To the reader: each result here is what a machine-learned model estimates the named functional would give, not a calculation or measurement. Some random noise has been added.

For reference, the ML-DFT-r2SCAN solute segregation energy (energy with the dopant at its preferred interface site less that with it in the semiconductor) for iron at an interstitial site at the interface that Si (111) forms with Pt2Ge (remark: an idealized interface) is about -1.56 eV.
Density functional theory with ML-DFT-r2SCAN puts the interface segregation energy (lowest-energy interface site minus semiconductor bulk site) for antimony substituting for Ge at the interface between ScSi (CrB type) and Ge (100) (remark: an idealized interface) at -1.5 eV.
As for the Mg_In–Sn_In center in CuAu-I ordered InGaAs2 (an ordered alloy), the binding energy for neutral defects (> 0 is attractive) with ML-DFT-HSE06 comes out at 0.96 eV.
The ML-DFT-r2SCAN prediction for the work of adhesion (energy per area to part the interface into relaxed surfaces, leaving the impurity where the energy is lower) of an interface holding 8.5 fluorine atoms per square nanometre between NiAl (110) and K-terminated KMgF3 (001) (remark: not checked against measurements) is 0.3 J/m2.
The table lists the ML-DFT-HSE06 interstitial binding energy (relative to the existing neutral cluster and a distant neutral interstitial, positive if bound) for an extra platinum atom between lattice sites trapped by a monovacancy with two Zn substituted in its first shell in Si-I as about 3.9 eV.
At the ML-DFT-r2SCAN level, the segregation energy (final minus initial energy as the dopant leaves the semiconductor interior for the best interface site) for a substitutional magnesium atom at the plane of contact between RhGa and Si (111) (remark: an idealized interface) is about -3.2 eV.
Our ML-DFT-HSE06 estimate of the E_bind (positive if bound) for neutral defects for O-site P neighboring an interstitial Fe atom in monoclinic ordered Hf0.5Zr0.5O2 (No. 7, chemically ordered alloy) is 3.0 eV.
Next is interstitial Na next to interstitial Sc in anatase TiO2 (I41/amd), where ML-DFT-HSE06 puts the association energy (neutral defects, isolated defects minus complex) at 0.4 eV.
